CoRuSiP [Pmc21] by ML-DFT-r2SCAN -> T_D 590 K
Rh2IrGa4 [P3m1, no. 156] by ML-DFT-r2SCAN -> T_D 318 K
Pu4CuBr16F3 [Pmma] by ML-r2SCAN+rVV10 -> T_D 135 K
Li3FeCu3Ru2O11 [Pm] by ML-r2SCAN+U -> T_D 546 K
CaCuCdSiTe4 [I-4, no. 82] by ML-r2SCAN+rVV10 -> T_D 127 K
LaYZrGa [Cmmm, no. 65] by ML-DFT-r2SCAN -> T_D 248 K
CrPd6Ni [Fm-3m, no. 225] by ML-DFT-r2SCAN -> T_D 315 K
Ca2ZnSn3 [R-3m, no. 166] by ML-DFT-r2SCAN -> T_D 242 K
BaMg2Pd [Cmcm, no. 63] by ML-DFT-r2SCAN -> T_D 218 K
Au4NPd3 [P4/mmm, no. 123] by ML-DFT-r2SCAN -> T_D 192 K
KMgCr4FeS7 [Imma, no. 74] by ML-DFT-r2SCAN -> T_D 430 K
Sr2La6In13Rh2 [Amm2, no. 38] by ML-DFT-r2SCAN -> T_D 221 K